Estimated by a model fitted to DFT

{"compound": "cubic Co₂FeAl (100) with a TiSi₂ (001) (Fddd) overlayer", "method": "ML-predicted r2SCAN+rVV10", "interfacial work of separation [J/m^2]": 4.5}
{"compound": "orthorhombic AlInN₂ (100) [wurtzite (11-20)] with a rhombohedral La₄Ti₃O₁₂ (101̄4) overlayer", "method": "ML-predicted r2SCAN+rVV10", "interfacial work of separation [J/m^2]": 2.2}